These calculated values have been blurred a little, so none is exact

approximate HSE06 predicts that F on O's site next to Y on Hf's site in baddeleyite-type HfO2 has a position of the 0/-1 level above the VBM of 5.55 eV.
approximate HSE06 gives Ti on the Mo sublattice paired with a vacancy on the Mo sublattice at nearest-neighbour distance in 2H-MoS2 in P63/mmc a location of ε(-1/-2) above the valence band edge of 0.54 eV.
approximate HSE06 predicts that C on Si's site next to Zr on Si's site in α-quartz SiO2 has a (+1/0) level measured from the valence band maximum of 1.3 eV.
approximate HSE06 predicts that Li on Zn's site next to Mg on Zn's site in wurtzite ZnO in P63mc has a E(0/-1) − E_VBM of 0.6 eV.
approximate HSE06 predicts that a vacant Ga site beside Cd at a Ga site in zinc-blende GaP (remark: Cd_Ga–v_Ga can rearrange into a lower defect) has a thermodynamic -3/-4 level above the valence band of 1.74 eV.
approximate HSE06 gives P on Ge's site in alpha-quartz GeO2 in P3121 (remark: the host may rearrange around P_Ge(-1)) a transition level above valence band (+1/-1) of 4.95 eV.
approximate HSE06 predicts that Ga on As's site next to N on As's site in zinc-blende GaAs in F-43m has a transition level above valence band (0/-1) of 0.74 eV.
approximate HSE06 gives a nearest-neighbor pair of a vacant Si site and the N vacancy in sinoite (Si2N2O) (remark: v_N–v_Si can rearrange into a lower defect) a transition level above valence band (+2/+1) of 0.51 eV.
approximate HSE06 gives an O_N substitution in beta-Si3N4 (remark: the host may rearrange around O_N(-1); the host may rearrange around O_N(-3); some electrons of O_N(-3) may be the host's own) a location of ε(-1/-3) above the valence band edge of 4.77 eV.
approximate HSE06 predicts that oxygen in place of one fluorine atom in α-CaF2 (remark: the host may rearrange around O_F(+1)) has a transition level for +1/0 relative to the VBM of 2.25 eV.
approximate HSE06 gives the V_Al defect and the Sr-on-La substitution side by side in rhombohedral LaAlO3 (remark: the host may rearrange around Sr_La–v_Al(0)) a 0/-4 ionization level above the VBM of 1.57 eV.
approximate HSE06 predicts that the C_O-Y_Zr pair in HfZrO4 in Pc (an ordered alloy) (remark: the host may rearrange around C_O–Y_Zr(+3)) has a transition level for +3/+2 relative to the VBM of 3.13 eV.